| Compound | Symmetry | Method | ε<sub>1</sub> at 633 nm |
|---|---|---|---|
| Cr<sub>2</sub>FeC<sub>2</sub> | Cmcm, orthorhombic | ML-r2SCAN meta-GGA | 3 |
| Co5B3 | P4/ncc | ML-r2SCAN meta-GGA | -3 |
| HfMo2 | I-43m | ML-r2SCAN meta-GGA | 2 |
| Ca<sub>2</sub>Pt<sub>4</sub>BaGe<sub>3</sub> | P-4m2, tetragonal | ML-r2SCAN meta-GGA | -4 |
| Sr8Ga21CoGe7Rh3 | Cm | ML-r2SCAN meta-GGA | 1 |
| TmHgAs2 | Pnma | ML-r2SCAN meta-GGA | 9 |
| Ca6SbTe3S2 | C2/m | ML-r2SCAN+rVV10 | 5 |
| Ca<sub>3</sub>LaZr<sub>2</sub>Se<sub>6</sub> | C2/m, monoclinic | ML-r2SCAN meta-GGA | 0 |